# ML estimates

- La6Zr2Ru13Os3 (Aea2): ML-DFT-r2SCAN bulk modulus 161 GPa
- Rb2Zn3SnP4 (Cmc21): ML-r²SCAN+rVV10 bulk modulus 44.5 GPa